## Fd-3m Ge(111) on C2/c Lu2SiO5(10-1)
ML-r2SCAN+rVV10 with HSE06 band edges results
valence offset (film less substrate): 4.02 eV

## CdSb-type ZnAs(001)/cubic CsBr(100) interface
ML-r2SCAN+rVV10 with HSE06 band edges results
valence offset (film less substrate): 2.73 eV